Approximate values from a learned model for possibly hypothetical materials (not simulated directly).

Calculations on the ZnO/In0.1875Al0.5625Ga0.25N heterojunction, pseudomorphic on In0.125Ga0.875N(0001) with ML-HSE06 + SOC (remark: this method failed a lab check) yield a VBM of ZnO relative to In0.1875Al0.5625Ga0.25N of 0.2 eV.